Estimates, from a fitted model

Columns: ML-estimated band gap [eV]; ML-estimated θ_D [K]
NaVPbO4 = 3.00 280
GePtS4 = 1.55 260
Sr0.96Ba0.04Ga2Te4 = 1.13 180
Au2Y3Se7I = 1.36 180
Li3Zn(BO2)5 = 4.69 550
GdFe2BiS6 = 0.68 250
V0.16Ta1.84PdS6 = 0.76 240
Cu1.93Ni0.07O = 2.34 190